Estimates for ideal, clean interfaces

According to ML-predicted r2SCAN+rVV10, Fm-3m Cu(100) on P63/mmc PtSn(10-10) has an interfacial work of separation of 2.12 J/m^2.
According to ML-predicted r2SCAN+rVV10, hexagonal WB2(0001) on a cubic ScSe(100) substrate has an interfacial work of separation of 2.47 J/m^2.
According to ML-predicted r2SCAN+rVV10, Pm-3m TmMg(110) on C2/c LiTa3O8(110) (remark: this method failed a lab check: work of separation) has an interfacial work of separation of 2.63 J/m^2.
At the ML-predicted r2SCAN+rVV10 level, cubic YMg(100) on a tetragonal SnO(001) substrate (remark: this method failed a lab check: work of separation) shows an interfacial work of separation of 1.03 J/m^2.
At the ML-predicted r2SCAN+rVV10 level, hexagonal NbN(10-12) on an orthorhombic Ir3Si4(100) substrate shows an interfacial work of separation of 4.21 J/m^2.
According to ML-predicted r2SCAN+rVV10, orthorhombic SrCaGe(001) on an orthorhombic In4Se3(100) substrate has an interfacial work of separation of 1.29 J/m^2.
According to ML-predicted r2SCAN+rVV10, B2 NdCd(100) on a hexagonal LaSeF(10-10) substrate (remark: this method failed a lab check: work of separation) has an interfacial work of separation of 1.29 J/m^2.
At the ML-predicted r2SCAN+rVV10 level, tetragonal Sr2Nb5O9(001) on a cubic perovskite RbCaF3(100) substrate (remark: this method failed a lab check: work of separation) shows an interfacial work of separation of 1.16 J/m^2.